Estimates from a network trained on simulations (not first-principles results).

ML-r²SCAN+U run on Cu20Fe2O13 (C2) finished: predicted Eg = 1.0 eV
ML-r²SCAN+rVV10 run on Cd2Pd4S3O3 (P4/m) finished: predicted Eg = 0.3 eV
ML-r²SCAN+rVV10 run on Cu2BiPo (P-6m2) finished: predicted Eg = 0.0 eV
ML-r²SCAN+U run on FePtInO5 (P2/m) finished: predicted Eg = 1.4 eV